FeGaO3 (Pnma), at 300 K by ML-r2SCAN+U → lattice thermal conductivity 7.3 W/m-K
Bi1 Mg4 Sn1 (F4̄3m, #216) by ML-DFT (r2SCAN) → volumetric mass density 4.40 g/cc
HfTaRh2 (P4/mmm) by ML-DFT (r2SCAN) → absorptive part of the interband relative permittivity at 5 eV 14.0
AuF (gold(I) fluoride) (I4₁/amd, #141) by ML-DFT (r2SCAN) → C11 66 GPa
O14 Sr5 Te3 (P4₃2₁2, #96) by ML-DFT (r2SCAN) → highest infrared-active longitudinal optical mode frequency 788 cm-1
Y8Zn3Ag2Pd2Au5 (R-3m) by ML-DFT (r2SCAN) → optical absorption per unit volume of a small spherical particle in water between 700 and 1350 nm 5.57 μm²/μm³
Bi1 O5 Se2 (C2/c, #15), at 300 K by ML-r2SCAN+rVV10 → heat-capacity-weighted anharmonic phonon linewidth as a percentage of frequency 4.48
SrSnO₃ (strontium stannate) (R3̄, #148), (213̄4) face by ML-DFT (r2SCAN) → direction-averaged surface stress (tensile positive) 1.12 N/m
Cs2PbIBrCl2 (I4mm) by ML-r2SCAN shifted to the HSE06 gap + SOC → ideal solar cell efficiency for a 0.5 μm thick absorber with direct absorption only 15.5 %
amorphous Zn39Si31W15Ga15 oxide by ML-r2SCAN with HSE06's shift (remark: a learned potential made the glass; this method failed a lab check) → refractive index (633 nm) 1.763
Au7 Cu1 Pd2 Pt14 (Pm, #6) by ML-DFT (r2SCAN) → d ln μ/d ln V of the magnetic moment μ 6.10
CePdBiGe (P4/nmm) by ML-DFT (r2SCAN) → total density of states (TDOS) at EF 0.68 per eV per atom
Y2VAuIn4 (Amm2) by ML-DFT (r2SCAN) → fraction of incident sunlight absorbed by an opaque specimen 45.0 %
Gd2 S6 Sr3(001) (I4/mmm, #139), from the bulk band edges by ML-DFT (r2SCAN) → E_vac − E_CBM 3.21 eV
Cs2 Na1 O6 Pu1 (Fm3̄m, #225) by ML-DFT (r2SCAN) → effective hole mass for density of states calculations 14.3 mₑ
Hf3 Ni4 Sr1 (R3̄m, #166) by ML-DFT (r2SCAN) → d ln μ/d ln V of the magnetic moment μ 2.31